Estimated by a model fitted to DFT

ML-predicted r2SCAN+rVV10 run on film of Mo (110) [Im-3m] on W2C (010) [Pbcn] finished: ideal work of separation = 5.3 J/m^2
ML-predicted r2SCAN+rVV10 run on P4/mmm SrNb4O6(001) on Fd-3m Ge(110) (remark: this method failed a lab check: work of separation) finished: ideal work of separation = 1.3 J/m^2
ML-predicted r2SCAN+rVV10 run on film of SrRuO3 (100) [Pnma] on Au (111) [Fm-3m] finished: ideal work of separation = 1.1 J/m^2
ML-predicted r2SCAN+rVV10 run on P6/mmm YSi2(10-11) on P63/mmc Lu(10-11) finished: ideal work of separation = 2.6 J/m^2
ML-predicted r2SCAN+rVV10 run on film of RuS2 (100) [Pa-3] on SiS2 (010) [Ibam] finished: ideal work of separation = 0.8 J/m^2
ML-predicted r2SCAN+rVV10 run on film of Re (10-11) [P63/mmc] on NdNbO4 (010) [C2/c] (remark: this method failed a lab check: work of separation) finished: ideal work of separation = 1.7 J/m^2
ML-predicted r2SCAN+rVV10 run on film of Pb (111) [Fm-3m] on KLaO2 (0001) [R-3m] (remark: this method failed a lab check: work of separation) finished: ideal work of separation = 0.3 J/m^2
ML-predicted r2SCAN+rVV10 run on P6322 BaAl2O4(0001) on P-3m1 Nd2O3(0001) finished: ideal work of separation = 1.7 J/m^2
ML-predicted r2SCAN+rVV10 run on film of LiGa (111) [Fd-3m] on NbRh3 (110) [Pm-3m] finished: ideal work of separation = 3.4 J/m^2
ML-predicted r2SCAN+rVV10 run on film of GaAs (110) [F-43m] on TiS3 (001) [P21/m] finished: ideal work of separation = 0.2 J/m^2
ML-predicted r2SCAN+rVV10 run on film of Nb3Al2C (110) [P4132] on FeNi3 (110) [Pm-3m] finished: ideal work of separation = 4 J/m^2
ML-predicted r2SCAN+rVV10 run on film of CoGa3 (111) [P42/mnm] on Hf3Al3C5 (0001) [P63/mmc] finished: ideal work of separation = 2.5 J/m^2